Machine-learning estimates, not calculations

ML-predicted r2SCAN+rVV10 gives Lu(10-11) on YH2(111) a work of separation of 1.94 J/m².
ML-predicted r2SCAN+rVV10 gives Ni(111) on PbF4(001) (remark: this method failed a lab check: work of separation) a work of separation of 1.7 J/m².
ML-predicted r2SCAN+rVV10 predicts that In(001) on Rh(100) has a work of separation of 3.4 J/m².
ML-predicted r2SCAN+rVV10 gives Al3Sc(111)/N-terminated Ta2N(0001) (remark: this method has passed no lab check, and failed one on pairs that react) a work of separation of 3.08 J/m².
ML-predicted r2SCAN+rVV10 gives P4/mbm YB4(001) on R-3m BaTiF6(01-12) (remark: this method failed a lab check: work of separation) a work of separation of 1.42 J/m².
ML-predicted r2SCAN+rVV10 predicts that Pt3Ge2(100) on PbI2(0001) [4H polytype] (remark: this method failed a lab check: work of separation) has a work of separation of 0.62 J/m².
ML-predicted r2SCAN+rVV10 predicts that P63/mmc Ru(0001) on Cmcm InPO4(112) (remark: this method failed a lab check: work of separation) has a work of separation of 1.37 J/m².
ML-predicted r2SCAN+rVV10 gives Ti3AlC(100) on BaWO4(001) (remark: this method failed a lab check: work of separation) a work of separation of 1.41 J/m².
ML-predicted r2SCAN+rVV10 gives Ta2Ni(101) on CuPN2(110) (remark: this method failed a lab check: work of separation) a work of separation of 4.47 J/m².
ML-predicted r2SCAN+rVV10 gives Ba2ZrS4(001) on AgBr(100) a work of separation of 0.65 J/m².
ML-predicted r2SCAN+rVV10 gives TbAs(100) on InOF(101) (remark: this method failed a lab check: work of separation) a work of separation of 1.45 J/m².
ML-predicted r2SCAN+rVV10 gives TiSi2(001) (Cmcm) on CaZn2P2(0001) (remark: this method failed a lab check: work of separation) a work of separation of 1.32 J/m².